Machine-learning estimates, not calculations

Compound  Space group  Case  Method  Remark  Result
wurtzite AlN  P6_3mc  barium on the aluminum site next to hafnium on the aluminum site  ML-predicted HSE  shallow levels aren't counted  transition level above valence band (0/-1) 5.29 eV
4H-SiC  -  oxygen on the silicon site next to titanium on the silicon site  estimated HSE  shallow levels aren't counted  transition level above valence band (-1/-2) 2.86 eV
c-BN  -  carbon on the nitrogen site next to fluorine on the nitrogen site  ML-predicted HSE  shallow levels aren't counted  transition level above valence band (+1/0) 4.22 eV
bixbyite In2O3  -  lithium interstitial next to an oxygen self-interstitial  estimated HSE  shallow levels aren't counted  transition level above valence band (+1/-1) 1.98 eV
monoclinic HfO2  P2_1/c  tin on the hafnium site next to a manganese interstitial  ML-estimated HSE  shallow levels aren't counted  transition level above valence band (+4/+3) 1.38 eV
monoclinic ZrO2  P2_1/c  silver on the zirconium site next to a nitrogen interstitial  estimated HSE  shallow levels aren't counted  transition level above valence band (-4/-5) 4.28 eV
alpha-quartz SiO2  -  arsenic on the silicon site next to beryllium on the silicon site  surrogate HSE  shallow levels aren't counted  transition level above valence band (+1/0) 1.06 eV
rutile GeO2  P4_2/mnm  cadmium on the germanium site next to antimony on the germanium site  surrogate HSE  shallow levels aren't counted  transition level above valence band (0/-1) 0.92 eV
Ge-I  -  chlorine substitutional next to a lithium interstitial  estimated HSE  shallow levels aren't counted  transition level above valence band (+2/+1) 0.27 eV
cubic Y2O3  Ia-3  Ni on Y's site next to interstitial O  estimated HSE  shallow levels aren't counted  transition level above valence band (-4/-5) 5.6 eV
ordered Hf0.5Zr0.5O2  Pc  beryllium on the zirconium site next to copper on the hafnium site, ordered arrangement of the alloy atoms  surrogate HSE  shallow levels aren't counted  transition level above valence band (0/-1) 1.07 eV
zinc-blende ZnSe  -  strontium on the zinc site next to a vacancy on the selenium sublattice  ML-predicted HSE  shallow levels aren't counted  transition level above valence band (+2/0) 1.35 eV
hafnon (HfSiO4)  -  molybdenum on the silicon site next to titanium on the hafnium site  ML-predicted HSE  shallow levels aren't counted  transition level above valence band (-1/-2) 5.91 eV
monoclinic Ga2O3  -  nitrogen on the oxygen site next to a chromium interstitial  ML-predicted HSE  shallow levels aren't counted  transition level above valence band (+1/0) 3.53 eV
B1 MgO  -  copper interstitial next to an iron interstitial  surrogate HSE  shallow levels aren't counted  transition level above valence band (+2/+1) 4.26 eV
alpha-GaN  -  carbon on the nitrogen site next to a fluorine interstitial  estimated HSE  shallow levels aren't counted  transition level above valence band (+2/0) 0.92 eV
fluorite CaF2  -  niobium on the calcium site next to a fluorine self-interstitial  ML-HSE  shallow levels aren't counted  transition level above valence band (+1/0) 4.84 eV
β-Si3N4  P63/m  Sc on Si's site next to interstitial Mn  ML-estimated HSE  shallow levels aren't counted  transition level above valence band (0/-1) 3.73 eV
InGaZnO4  P2/m  Ga on Zn's site next to Mg on In's site, an ordered alloy  ML-estimated HSE  shallow levels aren't counted  transition level above valence band (+1/0) 0.15 eV
zinc-blende GaAs  F-43m  Hf on Ga's site next to interstitial Cu  estimated HSE  shallow levels aren't counted  transition level above valence band (+2/0) 0.93 eV
2H-MoS2  P6_3/mmc  fluorine on the sulfur site next to a carbon interstitial  estimated HSE  shallow levels aren't counted  transition level above valence band (+1/0) 0.91 eV
α-Al2O3  R-3c  gallium on the aluminum site next to a chromium interstitial  ML-estimated HSE  shallow levels aren't counted  transition level above valence band (+3/+2) 1.67 eV
cubic GaSb  -  germanium on the gallium site next to titanium on the gallium site  estimated HSE  shallow levels aren't counted  transition level above valence band (+2/0) 0.75 eV
cubic diamond (C)  -  gallium substitutional next to a scandium substitutional  ML-estimated HSE  shallow levels aren't counted  transition level above valence band (+2/+1) 0.16 eV
rutile SnO2  -  fluorine on the oxygen site next to phosphorus on the oxygen site  estimated HSE  shallow levels aren't counted  transition level above valence band (+6/+4) 0.89 eV
Si2N2O  Cmc21  N on O's site next to interstitial Be  estimated HSE  shallow levels aren't counted  transition level above valence band (+1/-1) 5.16 eV
3C-GaP  -  hafnium on the gallium site next to silicon on the gallium site  ML-predicted HSE  shallow levels aren't counted  transition level above valence band (+2/+1) 2.15 eV
wurtzite ZnO  P63mc  F on O's site next to interstitial Cu  ML-HSE  shallow levels aren't counted  transition level above valence band (+2/0) 2.46 eV
CuAu-I ordered InGaAs2  P-4m2  Hf on Ga's site next to P on Ga's site, an ordered alloy  ML-HSE  shallow levels aren't counted  transition level above valence band (+3/+1) 0.17 eV
cubic Sc2O3  -  arsenic on the scandium site next to an iron interstitial  ML-estimated HSE  shallow levels aren't counted  transition level above valence band (-3/-4) 5.63 eV
2H-WS2  P63/mmc  B on W's site next to Sr on W's site  estimated HSE  shallow levels aren't counted  transition level above valence band (-1/-2) 0.79 eV
rhombohedral LaAlO3  R-3c  rhenium on the aluminum site next to strontium on the lanthanum site  ML-estimated HSE  shallow levels aren't counted  transition level above valence band (+3/+2) 2.04 eV